Surrogate-model predictions

Within ML-estimated r2SCAN+rVV10, Fm-3m Mg2Si(110) on Fm-3m Li3Sb(110) is found to have a work of interfacial separation of 1.55 J/m^2. trigonal HfTe2(0001)/trigonal Ag2BaS2(0001) was studied in ML-estimated r2SCAN+rVV10 (remark: this method failed a lab check: work of separation), where its work of interfacial separation equals 0.53 J/m^2.